Machine-learning estimates, not calculations

ML-predicted HSE06 gives a nearest-neighbor pair of an extra, interstitial chlorine atom and gold on the silicon site in diamond cubic Si [Fd-3m] an energy lowering upon pairing, Au_Si(+1) + Cl_i(+1) → Au_Si–Cl_i(+2) of 0.67 eV.
ML-estimated HSE06 predicts that H at an interstitial site and Y at a site normally held by Ga side by side in beta-Ga2O3 has a binding energy in the neutral charge state of 0.13 eV.
estimated HSE06 predicts that a single Mo atom replacing Al as a nearest neighbour of substitutional Zn on the Al site in zinc-blende AlAs [F-43m] has a E_B (neutral) of 1.58 eV.
estimated HSE06 gives the F_C-Y_Si pair in 4H-SiC a reaction energy gain for F_C(+3) + Y_Si(-1) → F_C–Y_Si(+2) of 3.29 eV.
ML-estimated HSE06 gives Na on Ce's site next to Ti on Ce's site in ceria (CeO2) [Fm-3m] a binding energy in the neutral charge state of 0.83 eV.
estimated HSE predicts that vanadium at an interstitial site next to a substitutional bromine impurity at the oxygen site in alpha-quartz SiO2 has a binding energy (positive if they attract) (Fermi level at the conduction band's bottom) of 0.21 eV.
ML-HSE06 gives the 1NN complex of Si on the Al sublattice with the In_Al substitutional defect in wurtzite AlN [P63mc] a stabilization energy of the pair in In_Al(0) + Si_Al(+1) → In_Al–Si_Al(+1) of 0.07 eV.
estimated HSE06 predicts that the Ga_Zr-Co_i complex in monoclinic ZrO2 [P21/c] has an equilibrium binding energy at mid-gap of 1.1 eV.
estimated HSE06 gives a complex of substitutional Re on the Hf sublattice and W replacing a Hf atom in monoclinic HfO2 a binding energy (positive if they attract) (Re_Hf(-1) + W_Hf(0) → Re_Hf–W_Hf(-1)) of 0.36 eV.
ML-predicted HSE06 gives Cl on O's site next to interstitial F in alpha-quartz GeO2 [P3121] a neutral complex dissociation energy of 4.85 eV.
ML-predicted HSE06 predicts that a complex of Al substituting for Ca and Si in place of one F atom in CaF2 [Fm-3m] has a binding energy (attraction positive) for Al_Ca(+1) + Si_F(0) → Al_Ca–Si_F(+1) of 1.9 eV.
surrogate HSE06 gives a sulfur atom occupying an oxygen site next to antimony substituting for zirconium in HfZrO4 [Pc] (an ordered alloy) a Fermi-level-dependent binding energy at the host's own trapped hole's level of -1.14 eV.
ML-estimated HSE06 gives an O_i interstitial beside a N atom at an interstitial site in β-Si3N4 a neutral binding energy of 1.85 eV.
estimated HSE06 gives a complex of interstitial vanadium and interstitial vanadium in tungstenite (WS₂) [P6₃/mmc, #194] a binding energy of the complex (neutral defects, > 0 is attractive) of 1.57 eV.
ML-predicted HSE06 predicts that the Ge_Zn-Ta_Zn pair in wurtzite ZnO has a fixed-charge binding energy for Ge_Zn(+2) + Ta_Zn(+1) → Ge_Zn–Ta_Zn(+3) of -0.61 eV.
surrogate HSE06 predicts that a nearest-neighbor pair of Ca on the In site and Be at an In site in bixbyite In2O3 has a binding energy (positive if they attract) (Fermi level at the host's own trapped hole's level) of 1.06 eV.
estimated HSE06 predicts that a Mo_Sn substitution next to Sb in place of one Sn atom in rutile SnO2 has a binding energy (positive if they attract) (Mo_Sn(+2) + Sb_Sn(+1) → Mo_Sn–Sb_Sn(+3)) of -0.67 eV.
ML-estimated HSE06 predicts that N at an interstitial site with a single H interstitial as its nearest neighbour in rhombohedral LaAlO3 has a binding energy with pair and constituents neutral of 3.81 eV.
ML-predicted HSE06 gives a single P atom replacing O immediately neighbouring a single Y atom replacing Al in α-Al2O3 [R-3c] a binding energy in the neutral charge state of 0.22 eV.
ML-estimated HSE06 gives a complex of the O_i defect and a single S atom replacing N at nearest-neighbour separation in wurtzite GaN [P63mc] a binding energy of the +1 complex of -0.02 eV.
ML-predicted HSE06 gives As on B's site next to I on N's site in h-BN [P63/mmc] a reaction energy gain for As_B(-2) + I_N(0) → As_B–I_N(-2) of 2.78 eV.
surrogate HSE06 gives the N_O substitutional defect immediately neighbouring one Ga atom in place of a host Sc atom in bixbyite Sc2O3 a binding energy of the pair in charge state +1 of 0.73 eV.
ML-HSE06 gives Cd substituting for Ga paired with a Fe interstitial in zinc-blende GaP a neutral-state association energy of 1.72 eV.
surrogate HSE06 gives substitutional Sc on the Si site directly beside the Y_Zr substitutional defect in ZrSiO4 [I41/amd] a binding energy (positive if they attract) (Sc_Si(-1) + Y_Zr(-1) → Sc_Si–Y_Zr(-2)) of -0.33 eV.
surrogate HSE06 predicts that the nearest-neighbour pair of the Mg_C substitutional defect and a single Au atom replacing C in diamond has a binding energy (positive if they attract) (Fermi level at the valence band's top) of 5.49 eV.
estimated HSE06 gives B occupying one Ge site paired with an extra Be atom between lattice sites at nearest-neighbour distance in germanium a charge-conserving binding energy for B_Ge(-1) + Be_i(+2) → B_Ge–Be_i(+1) of 0.78 eV.
estimated HSE06 predicts that As in place of one Hf atom paired with a Na atom at an interstitial site in HfSiO4 [I41/amd] has a binding energy associated with As_Hf(-3) + Na_i(-1) → As_Hf–Na_i(-4) of 1.5 eV.
ML-HSE06 gives a complex of the Li_i defect and Fe on the Y sublattice at nearest-neighbour separation in cubic Y2O3 a pair binding energy for a Fermi level at mid-gap of 0.5 eV.
ML-HSE06 gives a single Be interstitial directly beside the Y-on-In substitution in In0.5Ga0.5As, with In and Ga in alternate (001) planes (the real alloy is mostly random) a binding energy (positive if they attract) (Y_In(0) + Be_i(+2) → Y_In–Be_i(+2)) of 0.13 eV.
ML-estimated HSE06 gives I at a site normally held by O next to one Sr atom in place of a host La atom in hexagonal La2O3 [P-3m1] a binding energy (positive if they attract) (I_O(-1) + Sr_La(-1) → I_O–Sr_La(-2)) of 0.3 eV.